Rough figures, taken from calculations and perturbed at random

Q: What does approximate HSE06 give for C on O's site next to Ca on Hf's site in monoclinic HfO2 [P21/c]?
A: The 0/-1 charge-state transition energy above the VBM is 2.91 eV.

Q: What does approximate HSE06 give for the P-on-S substitution immediately neighbouring the C_S substitutional defect in molybdenite (MoS2) [P63/mmc]?
A: The energy gain upon C_S(0) + P_S(-1) → C_S–P_S(-1) is 0.32 eV.

Q: What does approximate HSE06 give for a W atom occupying a Hf site next to Y replacing a Hf atom in HfZrO4 [Pc] (an ordered alloy)?
A: The binding energy of the complex formed via W_Hf(+1) + Y_Hf(-1) → W_Hf–Y_Hf(0) is 0.06 eV.

Task: estimate the approximate HSE06 result for a complex of gallium at a zirconium site and titanium in place of one zirconium atom in monoclinic ZrO2 [P21/c].
Answer: energy released by the reaction Ga_Zr(-1) + Ti_Zr(-1) → Ga_Zr–Ti_Zr(-2) -0.04 eV

Task: estimate the approximate HSE06 result for a nearest-neighbor pair of a N atom occupying an O site and substitutional Li on the Ga sublattice in β-Ga2O3.
Answer: location of ε(+1/0) above the valence band edge 1.87 eV

Task: estimate the approximate HSE06 result for boron on the silicon site paired with a fluorine atom at an interstitial site in α-quartz SiO2 (remark: B_Si–F_i can rearrange into a lower defect; F_i can rearrange into a lower defect).
Answer: fixed-charge binding energy (q = -1) 0.77 eV

Q: What does approximate HSE06 give for Hf on Al's site next to Si on Al's site in α-Al2O3 [R-3c] (remark: Hf_Al–Si_Al(-4) can rearrange into a lower defect; some electrons of Hf_Al–Si_Al(-4) may be the host's own; some electrons of Hf_Al(-2) may be the host's own; some electrons of Si_Al(-3) may be the host's own)?
A: The Fermi-level-dependent binding energy at the conduction band's bottom is 2.12 eV.

Task: estimate the approximate HSE06 result for a complex of a boron atom occupying a gallium site and a gallium vacancy in zinc-blende GaAs (remark: B_Ga–v_Ga can rearrange into a lower defect; v_Ga can rearrange into a lower defect).
Answer: complex binding energy for total charge -1 -0.33 eV

Task: estimate the approximate HSE06 result for a complex of an As vacancy and a vacancy on the B site in cubic BAs [F-43m] (remark: v_As–v_B(-1) can rearrange into a lower defect; v_As–v_B can rearrange into a lower defect; v_As(0) can rearrange into a lower defect).
Answer: binding energy of the -1 complex 2.52 eV

Task: estimate the approximate HSE06 result for a vacancy left by a missing Si atom and F occupying one O site on neighbouring sites in orthorhombic Si2N2O (remark: the host may rearrange around F_O–v_Si(+1); v_Si can rearrange into a lower defect).
Answer: energy released by the reaction F_O(+1) + v_Si(0) → F_O–v_Si(+1) 3.96 eV

Q: What does approximate HSE06 give for Ge on Si's site next to a vacancy of N in β-Si3N4?
A: The energy released by the reaction Ge_Si(0) + v_N(+3) → Ge_Si–v_N(+3) is 0.41 eV.

Task: estimate the approximate r2SCAN result for C in interstitial configuration with charge +2 in InGaAs2 (ordered zinc-blende).
Answer: kinetic barrier to long-range diffusion (within the (0 0 1) plane) 1.08 eV